A fitted model's guesses for known or invented materials (not simulated directly):

| Compound | Symmetry | Theory | Remark | Highest optical phonon frequency at Γ [cm-1] |
|---|---|---|---|---|
| HgAlPTe | No. 160 | ML-r2SCAN meta-GGA | without LO-TO splitting | 391 |
| Li2MnV2O7 | No. 113 | ML-r2SCAN+U | without LO-TO splitting | 951 |
| BiNi2ZrO6 | No. 146 | ML-r2SCAN meta-GGA | without LO-TO splitting | 614 |
| Sr2ScO3Cl | P-421m | ML-r2SCAN meta-GGA | without LO-TO splitting | 636 |